# Properties predicted by machine learning for known or invented materials (not first-principles results)

compound  symmetry  theory  remark  predicted VBM–CBM gap [eV]
Ag8Rh5As3O16  P41212  ML-HSE06  -  1.65
barium scandium oxide (BaSc4O7)  P312  ML-HSE06  -  5.12
plutonium copper phosphide (PuCuP6)  C2/m  ML-HSE06  -  0.00
AlTl4In10Ag3S16  C222  ML-HSE06 with spin-orbit coupling  -  1.14
Fr2KMoF6  Fm-3m  ML-HSE06  -  3.97
magnesium manganese titanium nitride (Mg3Mn2Ti5N10)  P21/m  ML-HSE06  -  0.59
potassium magnesium zinc hydride (K5Mg3Zn2H15)  P-1  ML-HSE06  -  4.39
CeSe2Cl2  C2/m  ML-HSE06+D3  -  1.20
LaCu3O6  P21/m  ML-HSE06  -  1.79
Na3Si2NH4F20  P1  ML-HSE06  -  6.23
AgTe2Cl  Cmcm  ML-HSE06  -  0.06
NdAlTeO6  P-31c  ML-HSE06  4f levels left out  5.60